Output of a DFT surrogate for known or invented materials (not calculations).

Compound & Symmetry & Theory & ε$_s$ \\
\hline
RaIr4S8 & C2/m & ML-r²SCAN and r²SCAN+rVV10 & 16.6 \\